# Output of a DFT surrogate (not first-principles results)

Q: What does an ML model of a learned potential give for a-Ta-Al-Si-Sc-O (cation ratio Ta:Al:Si:Sc = 44:25:21:10)?
A: The density (d) is 4.95 g cm⁻³.

Q: What does an ML model of a learned potential give for amorphous Si59Al21La20 oxide?
A: The density (d) is 3.21 g cm⁻³.

Q: What does an ML model of a learned potential give for a-Al-Si-La-O (cation ratio Al:Si:La = 65:18:17)?
A: The density (d) is 3.52 g cm⁻³.

Q: What does an ML model of a learned potential give for a-Si-Mg-La-Sc-O (cation ratio Si:Mg:La:Sc = 48:24:21:7)?
A: The density (d) is 3.62 g cm⁻³.

Q: What does an ML model of a learned potential give for amorphous Si63Mg37 oxide?
A: The density (d) is 2.46 g cm⁻³.

Task: estimate the ML model of a learned potential result for a-Si14.9La13.6Sr12.3Mg1.7O44.3N13.2.
Answer: density (d) 4.59 g cm⁻³

Q: What does an ML model of a learned potential give for a-Si-La-Y-O (cation ratio Si:La:Y = 38:32:30)?
A: The density (d) is 4.69 g cm⁻³.

Task: estimate the ML model of a learned potential result for a-Se-Ge-Ga-Si (20 at.% Ge, 16 at.% Ga and 11 at.% Si, balance Se).
Answer: density (d) 4.32 g cm⁻³

Task: estimate the ML model of a learned potential result for a-S-Sb-Ga (19 at.% Sb and 12 at.% Ga, balance S).
Answer: density (d) 3.47 g cm⁻³

Task: estimate the ML model of a learned potential result for amorphous Sr41Ta30Si29 oxynitride with 32% N.
Answer: density (d) 5.19 g cm⁻³

Q: What does an ML model of a learned potential give for a-Si29.4La7.3Mg1.5O42.6N19.1?
A: The density (d) is 3.48 g cm⁻³.

Task: estimate the ML model of a learned potential result for amorphous Ge38Sb16S46.
Answer: density (d) 3.93 g cm⁻³

Q: What does an ML model of a learned potential give for a-Se-Ge-S (27 at.% Ge and 11 at.% S, balance Se)?
A: The density (d) is 3.66 g cm⁻³.

Task: estimate the ML model of a learned potential result for a-Se-As-Ge-Te (26 at.% As, 7 at.% Ge and 6 at.% Te, balance Se).
Answer: density (d) 4.26 g cm⁻³

Task: estimate the ML model of a learned potential result for amorphous S64Ta26Ti10 oxynitride with 7% N.
Answer: density (d) 4.05 g cm⁻³

Task: estimate the ML model of a learned potential result for a-Se-As-Ta (28 at.% As and 11 at.% Ta, balance Se).
Answer: density (d) 4.58 g cm⁻³